{"compound": "Mg₄ZnSe₅", "space_group": "R3m, No. 160", "method": "ML-r²SCAN", "directionally averaged lattice thermal conductivity κl at 300 K for a monoisotopic composition (Peierls–Boltzmann equation, r2SCAN) [W m⁻¹ K⁻¹]": 14.9}